Estimated by a model fitted to DFT

I-43m Pd16S7(110) on Fm-3m ThGe(100); surrogate r2SCAN+rVV10; work of separation: 2.77 J m-2
P-62m Pd$_{2}$Ge(11-21) deposited on P6$_{3}$/mmc Ti$_{3}$Al(10-10); surrogate r2SCAN+rVV10; work of separation: 3.72 J m-2
R-3m PtCoO$_{2}$(01-12) deposited on I4/mcm BaTe$_{2}$(101); surrogate r2SCAN+rVV10 (remark: this method failed a lab check: work of separation); work of separation: 1.55 J m-2
P-3m1 CaMg$_{2}$Bi$_{2}$(0001) deposited on R-3m NaYS$_{2}$(0001); surrogate r2SCAN+rVV10; work of separation: 0.58 J m-2
Cmcm Hf$_{3}$AlN(001) deposited on Pnma LaYO$_{3}$(100); surrogate r2SCAN+rVV10 (remark: this method failed a lab check: work of separation); work of separation: 1.96 J m-2
Im-3m Fe(110) deposited on Pnnm RuSb$_{2}$(010); surrogate r2SCAN+rVV10 (remark: this method failed a lab check: work of separation); work of separation: 2.46 J m-2
Pm-3n Nb$_{3}$Ge(110) deposited on R-3m KBiS$_{2}$(10-14); surrogate r2SCAN+rVV10 (remark: this method failed a lab check: work of separation); work of separation: 2.6 J m-2
Ta(110) on Mo-ended Mo3Si(110) (A15 structure); surrogate r2SCAN+rVV10 (remark: this method has passed no lab check, and failed one on pairs that react); work of separation: 4.87 J m-2
Fm-3m Pd(100) deposited on Cmcm SrSn(001); surrogate r2SCAN+rVV10; work of separation: 2.65 J m-2
Pm-3m TmIn$_{3}$(100) deposited on I4/mmm TiH$_{2}$(112); surrogate r2SCAN+rVV10; work of separation: 1.98 J m-2
Fm-3m Ag(100) deposited on Fm-3m RbCl(100); surrogate r2SCAN+rVV10 (remark: this method failed a lab check: work of separation); work of separation: 0.35 J m-2
I4/mcm Mo$_{2}$B(101) deposited on P4$_{2}$/mnm TaO$_{2}$(110); surrogate r2SCAN+rVV10; work of separation: 2.48 J m-2